These calculated values have been blurred a little, so none is exact

Formula  Space group  System  Method  CBM-referenced depth of ε(+2/+1) [eV]
wurtzite GaN  P63mc  In on the Ga site next to a Mn atom occupying a Ga site  approximate HSE06  2.92